Task: estimate the ML-r2SCAN+rVV10 result for a-Si₀.₈₈Ca₀.₁₂O₀.₇₅N₀.₇₅ (remark: a learned potential made the glass).
Answer: mass density (ρ) 2.76 g cm⁻³

Q: What does ML-r²SCAN give for Fe₆₉Zr₁₉Zn₇Co₅ metallic glass (at.%) (remark: a learned potential made the glass)?
A: The mass density (ρ) is 7.49 g cm⁻³.

Task: estimate the ML-r²SCAN result for Fe₆₅Nb₁₅Si₂₀ metallic glass (at.%) (remark: a learned potential made the glass).
Answer: mass density (ρ) 7.25 g cm⁻³

Q: What does ML-r²SCAN give for Co₆₀Al₄₀ metallic glass (remark: a learned potential made the glass)?
A: The mass density (ρ) is 6.35 g cm⁻³.

Q: What does ML-r2SCAN+rVV10 give for a-Sn₄Se₉₆ (at.%) (remark: a learned potential made the glass)?
A: The mass density (ρ) is 4.27 g cm⁻³.

Q: What does ML-r2SCAN+rVV10 give for amorphous Hf71Ti20Bi9 oxide (remark: a learned potential made the glass)?
A: The mass density (ρ) is 8.45 g cm⁻³.

Q: What does ML-r2SCAN+rVV10 give for amorphous Ca55In34Ge11 oxide (remark: a learned potential made the glass)?
A: The mass density (ρ) is 4.57 g cm⁻³.

Task: estimate the ML-r2SCAN+rVV10 result for a-Sn₄₄Si₂₆Te₂₇Se₃ (at.%) (remark: a learned potential made the glass).
Answer: mass density (ρ) 5.20 g cm⁻³

Q: What does ML-r2SCAN+rVV10 give for a-Ge₇As₆₁Se₃₂ (at.%) (remark: a learned potential made the glass)?
A: The mass density (ρ) is 4.55 g cm⁻³.

Q: What does ML-r²SCAN give for amorphous Mo75Nb14Au11 (remark: a learned potential made the glass)?
A: The mass density (ρ) is 10.64 g cm⁻³.

Q: What does ML-r2SCAN+rVV10 give for a-Ni₁₈Te₈₂ (at.%) (remark: a learned potential made the glass)?
A: The mass density (ρ) is 5.82 g cm⁻³.

Q: What does ML-r2SCAN+rVV10 give for a-(ZnO)₀.₄(SnO₂)₀.₂₇₈(Ga₂O₃)₀.₁₁₁(HfO₂)₀.₂₁₁ (remark: a learned potential made the glass)?
A: The mass density (ρ) is 6.71 g cm⁻³.

Q: What does ML-r2SCAN+rVV10 give for a-Zr₁₇Te₃₉Se₄₄ (at.%) (remark: a learned potential made the glass)?
A: The mass density (ρ) is 5.13 g cm⁻³.

Task: estimate the ML-r2SCAN+rVV10 result for amorphous Sb57Al43 oxide (remark: a learned potential made the glass).
Answer: mass density (ρ) 5.04 g cm⁻³

Task: estimate the ML-r2SCAN+rVV10 result for a-Ge₁₆Se₆₅S₁₉ (at.%) (remark: a learned potential made the glass).
Answer: mass density (ρ) 3.79 g cm⁻³

Q: What does ML-r2SCAN+rVV10 give for amorphous Zr53Lu28Y12N7 oxide (remark: a learned potential made the glass)?
A: The mass density (ρ) is 6.47 g cm⁻³.